A fitted model's guesses for materials that may not exist

With ML-r²SCAN, we obtain for amorphous SiO2/HfO2 with an oxide layer of Ac, at 3.6×10¹⁴ cations/cm² (remark: a learned potential made the glass; this method failed a lab check; the HfO2 is largely crystalline) a shift in threshold voltage of -0.60 V.

Calculations on AgSc2Zn3 in Fmmm, #69 with ML-r²SCAN yield an estimated band gap Eg of 0.0 eV.

Calculations on non-crystalline Se46Te19Ge18Sb17 with ML-r2SCAN with HSE06's shift (remark: a learned potential made the glass; this method failed a lab check) yield an estimated Tauc gap of 1.2 eV.

With ML-r²SCAN, we obtain for BBa2ClO3 in P-3m1, #164 a hole mass of 2.3 m_e.

Calculations on Na(110) in contact with YPO4(100) with ML-r2SCAN+rVV10 with HSE06 band edges yield an electron injection barrier of 2.2 eV.

With ML-r²SCAN, we obtain for Ge(001) covered by YB12 an interfacial energy γ of 1.6 J m-2.

Calculations on Cr (100) in Im-3m, #229 with ML-r²SCAN yield a work function Φ of 3.7 eV.

With ML-r2SCAN+rVV10 with HSE06 band edges, we obtain for CsPbF3(110) covered by Zr(0001) (remark: this method failed a lab check) an electron injection barrier of 1.4 eV.